Properties predicted by machine learning for real and hypothetical materials (not calculations):

## Ag1 O4 V2 (space group C2/c, #15)
ML-r²SCAN+U results
mean electron effective mass: 5 electron masses

## Al16 C8 S7 Se1 (space group I$\bar{4}$, #82)
ML-r2SCAN results
mean electron effective mass: 0.4 electron masses

## Bi4 Cd6 Cl3 Fr4 P3 Pt2 (space group R3, #146)
ML-r²SCAN+rVV10 results
mean electron effective mass: 0.19 electron masses

## Mg2ZnPuS6 (space group R3)
ML-r2SCAN results
mean electron effective mass: 8 electron masses

## Tl2Ni2HfS4 (space group C2/m)
ML-r2SCAN results
mean electron effective mass: 0.9 electron masses

## Ac1 Na2 S2 Sc1 Te2 (space group P$\bar{3}$m1, #164)
ML-r²SCAN+rVV10 results
mean electron effective mass: 0.9 electron masses

## Cl7 Na1 Pb3 (space group Cmcm, #63)
ML-r²SCAN+rVV10 results
mean electron effective mass: 0.8 electron masses

## Li3 Sc1 Se6 Y2 (space group C2/m, #12)
ML-r2SCAN results
mean electron effective mass: 0.6 electron masses

## Li6CaV4P2O16 (space group Pc)
ML-r²SCAN+U results
mean electron effective mass: 11 electron masses

## C$_{10}$H$_{13}$NO$_{4}$ (space group P$\bar{1}$, #2)
ML-r²SCAN+rVV10 results
mean electron effective mass: 7 electron masses

## C$_{5}$H$_{8}$ClN$_{3}$ (space group P2$_{1}$/m, #11)
ML-r²SCAN+rVV10 results
mean electron effective mass: 4 electron masses

## Br30 Ca3 K5 Mg2 Sc5 (space group I$\bar{4}$2m, #121)
ML-r²SCAN+rVV10 results
mean electron effective mass: 11 electron masses